formula	symmetry	theory	magnitude of the hydrostatic piezoelectric coefficient dh [pC/N]
MgMn3PC8	Cm	ML-r²SCAN+U and HSE06	4.1
orthorhombic Ga5P3Se2S	Pmm2	ML-r²SCAN	0.8
orthorhombic Li11MgTiBe8P11	P2_12_12	ML-r²SCAN	0.2
triclinic In3TeF7	P1	ML-r²SCAN+rVV10 and r²SCAN	10.8
Li2LaO3	Pnn2	ML-r²SCAN	1.6
monoclinic PbBi4S7	Cm	ML-r²SCAN+rVV10 and r²SCAN	15.8
AlCr5Se8	F-43m	ML-r²SCAN and HSE06	0.0
cubic Pa3Rh3Sb4	I-43d	ML-PBEsol+U	0.0
Li2PtSe2	Cmc21	ML-r²SCAN	1.0
cubic cesium perchlorate	F-43m	ML-r²SCAN	0.0
triclinic Gd3FeF8	P1	ML-PBEsol+U	3.1
rhombohedral Zn4Te3S	R3m	ML-r²SCAN and HSE06	0.6
orthorhombic BaZn2Ge2O7	Imm2	ML-r²SCAN	4.5
triclinic AgPd(AsF4)F2	P1	ML-r²SCAN	13.9
trigonal Rb4Cu6O5	P31m	ML-r²SCAN+U and HSE06	1.5
triclinic Ca3MoOsS2O6	P1	ML-r²SCAN	5.4